These calculated values have been blurred a little, so none is exact

Al2O3, Br in interstitial configuration, q = -1, θ-phase; approximate r2SCAN (remark: In r2SCAN a form with the displaced host atom further from the guest, or the host further rearranged, lies up to 0.5 eV below the lowest compact form); energy barrier for diffusion (excluding formation) (along [0 1 0]): 1.57 eV
polar orthorhombic HfO2, La on the Hf site paired with a Hf vacancy with charge -5; approximate r2SCAN (remark: The r2SCAN search in 96 sites also met a path whose top is at only about 2.7 eV); long-range migration barrier (within the (0 1 0) plane): 3.04 eV
hafnon, HfSiO4, -1 state of As on interstitial sites; approximate r2SCAN; migration barrier (along [0 0 1]): 0.54 eV
SiC, N on C moving with a neighbouring V_C, q = +2, 4H, unpaired electrons: 1; approximate r2SCAN; energy barrier for diffusion (excluding formation) (within the (0 0 1) plane): 4.19 eV
Si2N2O (Cmc21), La migration by the interstitial mechanism, orthorhombic, charge +3; approximate r2SCAN; kinetic barrier to long-range diffusion (along [0 0 1]): 2.09 eV
wurtzite BeO, 0 state of He interstitial; approximate r2SCAN; migration barrier (along [0 0 1]): 1.87 eV
zinc-blende CdTe, interstitial Be atoms [+2]; approximate HSE06; energy barrier for diffusion (excluding formation) (in all three dimensions): 1.05 eV